Calculated results with some random noise added

Crystal, Space group, System, Method, Remark, Result
bulk 2H-tungsten(IV) selenide, -, "interstitial Pd (Pd_i) diffusion, q = 0", approximate HSE, -, energy barrier for migration within the (0 0 1) plane 1.17 eV
zircon-type hafnium(IV) silicate, -, "interstitial P (P_i) diffusion, q = +5", approximate HSE, "r2SCAN's barrier changed by -0.31 eV from the smaller supercell to the larger, so it may not be converged in the cell's size; In r2SCAN a form with the displaced host atom further from the guest, or the host further rearranged, lies up to 0.6 eV below the lowest compact form", migration energy along [0 0 1] 1.49 eV
NiSi, Pnma, "Mg migration by the vacancy mechanism, orthorhombic, on Ni's site, paired with a vacancy of Ni", approximate r²SCAN, "2 of the search's elastic bands or relaxations gave no result, which could hide a lower path", migration energy along [0 1 0] 2.69 eV
MgO, Fm-3m, "Cu migration by the vacancy mechanism, rock-salt, on Mg's site, paired with a vacancy of Mg, charge -2, unpaired electrons: 1", approximate r²SCAN, "The lowest form has the vacancy as far from the guest as the definition allows, so they may repel, and be kept together only by the definition", migration barrier in all three dimensions 2.36 eV
zinc-blende ZnS, -, "Ga–vacancy pair moving on the Zn sublattice, q = -1", approximate HSE, -, migration barrier in all three dimensions 1.88 eV
zinc-blende gallium(III) antimonide, -, "interstitial Ta (Ta_i) diffusion, q = +2, unpaired electrons: 3", approximate r²SCAN, "The search reached its limit of time before it had tried every likely hop, so a lower path is likelier than usual; The lowest form's or the saddle's largest moves, in the smaller cell and then in HSE06, add up to over 0.8 Å, so HSE06's value is less sure", migration barrier in all three dimensions 1.38 eV
Al2O3, C2/m, "Co migration by the interstitial mechanism, θ-phase, charge 0, unpaired electrons: 1", approximate r²SCAN, -, migration energy along [0 1 0] 0.02 eV
garnet Y3Al5O12, -, "interstitial Ti (Ti_i) diffusion, q = +4", approximate r²SCAN, "In r2SCAN a form with the displaced host atom further from the guest, or the host further rearranged, lies up to 0.2 eV below the lowest compact form", migration barrier in all three dimensions 1.73 eV
zinc-blende indium monophosphide, -, "interstitial Hf (Hf_i) diffusion, q = +2", approximate HSE, -, migration barrier in all three dimensions 1.5 eV
HfZrO4, Pc, "Cu migration by the interstitial mechanism, ordered ferroelectric, charge +1", approximate r²SCAN, -, migration energy along [1 0 0] 1.02 eV
La2O3, P-3m1, "Br migration by the interstitial mechanism, hexagonal, charge -1", approximate HSE, -, energy barrier for migration within the (0 0 1) plane 0.8 eV
zinc-blende boron nitride, -, "interstitial Ni (Ni_i) diffusion, q = 0", approximate r²SCAN, -, migration barrier in all three dimensions 0.86 eV
GaAs, F-43m, "Cl migration by the interstitial mechanism, zinc-blende, charge +1", approximate r²SCAN, -, migration barrier in all three dimensions 1.01 eV
hcp elemental ruthenium, -, W–vacancy pair moving on the Ru sublattice, approximate r²SCAN, -, migration barrier in all three dimensions 2.14 eV
zinc-blende ZnTe, -, "Cd–vacancy pair moving on the Zn sublattice, q = -2", approximate HSE, -, migration barrier in all three dimensions 1.69 eV
rhombohedral lanthanum aluminium oxide, -, "interstitial Zn (Zn_i) diffusion, q = +2", approximate r²SCAN, -, migration barrier in all three dimensions 1.31 eV
C54 titanium disilicide, -, Ta–vacancy pair moving on the Ti sublattice, approximate r²SCAN, -, migration barrier in all three dimensions 4.41 eV
diamond-cubic germanium, -, "Te–vacancy pair moving on the Ge sublattice, q = -2", approximate r²SCAN, -, migration barrier in all three dimensions 0.74 eV
orthorhombic disilicon dinitride oxide, -, "interstitial C (C_i) diffusion, q = 0", approximate HSE, At the highest saddle the closed shell isn't the lowest electronic state, migration barrier in all three dimensions 3.92 eV
wurtzite zinc monoxide, -, "interstitial Hf (Hf_i) diffusion, q = +4", approximate r²SCAN, -, energy barrier for migration within the (0 0 1) plane 1.72 eV
rhombohedral yttrium oxide fluoride, -, "interstitial Pt (Pt_i) diffusion, q = +2", approximate HSE, "In r2SCAN the search met a form with two or more host atoms on other elements' sites, 2.5 eV under the path's top; The r2SCAN search in 96 sites also met a path whose top is at only about 2.0 eV", energy barrier for migration within the (0 0 1) plane 3.08 eV
3C-carborundum, -, "S–vacancy pair moving on the Si sublattice, q = 0, unpaired electrons: 2", approximate r²SCAN, -, migration barrier in all three dimensions 4.26 eV
bulk 2H-tungsten(IV) sulfide, -, "interstitial Zn (Zn_i) diffusion, q = 0", approximate HSE, -, energy barrier for migration within the (0 0 1) plane 1.6 eV
zircon-type ZrSiO4, -, "interstitial C (C_i) diffusion, q = -2", approximate r²SCAN, -, migration energy along [1 0 0] 1.65 eV